Surrogate-model predictions

Crystal & Symmetry & System & Theory & Rate-limiting migration barrier [eV] \\
\hline
ZnTe & F-43m & vacancy-mediated silicon diffusion, zinc-blende, on Zn's site, paired with a vacancy of Zn, charge 0 & ML-r2SCAN & 1.84 \\